These calculated values have been blurred a little, so none is exact.

The top of the highest hop in which the guest moves that approximate r2SCAN assigns to vacancy-assisted diffusion of substitutional Zn on Sc sites in bixbyite Sc2O3 (charge state -4) (remark: The guest and the vacancy have formal charges of one sign, so they may repel, and be kept together only by the definition) is about 1.34 eV.
Note on vacancy-assisted diffusion of substitutional Ga on In sites in zinc-blende InP (charge state -3): top of the highest hop in which the guest moves with approximate HSE06 is about 2.0 eV.
At the approximate HSE06 level, the top of the highest hop in which the guest moves for Be migration by the vacancy mechanism in GaSb (F-43m, zinc-blende, on Ga's site, paired with a vacancy of Ga, charge -4) (remark: The guest and the vacancy have formal charges of one sign, so they may repel, and be kept together only by the definition) is about 1.79 eV.
Here the top of the highest hop in which the guest moves for S migration by the vacancy mechanism in HfO2 (Pca21, polar orthorhombic, on O's site, paired with a vacancy of O, charge 0) (remark: At the highest saddle the closed shell isn't the lowest electronic state) is given by approximate HSE06 as 1.88 eV.
For Cl migration by the vacancy mechanism in MgO (Fm-3m, rock-salt, on O's site, paired with a vacancy of O, charge +3), the approximate r2SCAN top of the highest hop in which the guest moves is about 2.44 eV.
Checked the approximate HSE06 top of the highest hop in which the guest moves for Ge migration by the vacancy mechanism in Al2O3 (R-3c, corundum, on Al's site, paired with a vacancy of Al, charge -2) and got about 2.1 eV.
Using approximate r2SCAN, we find that the top of the highest hop in which the guest moves for vacancy-assisted diffusion of substitutional S on O sites in wurtzite BeO (charge state 0) (remark: At the highest saddle the closed shell isn't the lowest electronic state) is about 4.37 eV.
